Surrogate-model predictions

{"formula": "cubic scandia", "sg": "Ia-3", "case": "Mg_Sc–W_Sc", "xc": "ML-estimated HSE06", "binding energy (positive if they attract) (Fermi level at mid-gap) [eV]": 0.66}